compound	space group	functional	plasmonic quality −ε1/ε2 at 633 nm
Ca3Mg8ScAl30Zn10	Fmmm	ML-DFT-r2SCAN	0.64
tetragonal HfTaNb2C3N	#123	ML-DFT-r2SCAN	1.02
orthorhombic Sc11Al5Te5As2	#59	ML-DFT-r2SCAN	0.00
cubic SnAu4Pd	#216	ML-DFT-r2SCAN	0.31
tetragonal ScCoAs2	#129	ML-DFT-r2SCAN	0.26
orthorhombic Co3Si	#63	ML-DFT-r2SCAN	0.14
trigonal SrCa7Ga24Rh4	#164	ML-DFT-r2SCAN	0.13
tetragonal NiPdPtAu	#99	ML-DFT-r2SCAN	0.70
orthorhombic Ca4CoSi10Au3	#44	ML-DFT-r2SCAN	0.03
hexagonal Y3Zr3IrCuGa	#174	ML-DFT-r2SCAN	0.16
Pd3Zn	I4/mmm	ML-DFT-r2SCAN	0.37
ZrCu4Rh	F-43m	ML-DFT-r2SCAN	0.00
rhombohedral Ti5Au2N3	#166	ML-DFT-r2SCAN	0.18
orthorhombic Ba8Bi3Sb2	#65	ML-r2SCAN+rVV10	0.00
orthorhombic Y2PdAuAl4	#38	ML-DFT-r2SCAN	0.06
orthorhombic PtSrAg3	#63	ML-DFT-r2SCAN	0.41